Surrogate-model predictions for possibly hypothetical materials (not simulated directly).

ML-r2SCAN meta-GGA run on V₃Ni₄Ag₇Pt₃W₂ in Pnma finished: shear modulus G = 55 GPa
ML-HSE06 hybrid DFT run on non-crystalline Ge₀.₃₃Si₀.₀₈Sb₀.₂₂Te₀.₂₉S₀.₀₈ (remark: a learned potential made the glass) finished: estimated gap without tail states = 1.35 eV
ML-HSE06 hybrid DFT run on amorphous Si42Ta31Al27 oxide (remark: a learned potential made the glass) finished: estimated E_g including tail states = 4.92 eV
ML-r2SCAN meta-GGA run on ZnRh₂O₄ (201) in C2/m finished: surface formation energy = 1.28 J/m²
ML-r2SCAN with HSE06's shift run on non-crystalline Si₀.₅₂Al₀.₃₁Hf₀.₁₇O₁.₈₅ (remark: a learned potential made the glass; this method failed a lab check) finished: estimated Tauc gap energy E_T = 6.22 eV
ML-r2SCAN meta-GGA run on amorphous SiO2/HfO2 with an oxide layer of 50% La and 50% Eu (remark: a learned potential made the glass; this method failed a lab check; the HfO2 is largely crystalline) finished: gate threshold voltage shift = -0.540 V
ML-r2SCAN meta-GGA run on La(CN2)Br in P-31c (remark: without LO-TO splitting) finished: highest phonon wavenumber at q = 0 (without LO–TO splitting) = 2177 1/cm
ML-r2SCAN+U run on Na5Sr3Mn10O16 in P-1 finished: hole effective mass m_p* = 8.2 m_0